Estimated by a model fitted to DFT

Crystal, Method, Remark, Work of separation [J/m²]
body-centered tetragonal In(001) on a hexagonal MoSe2(0001) substrate, ML-predicted r2SCAN+rVV10, this method failed a lab check: work of separation, 0.4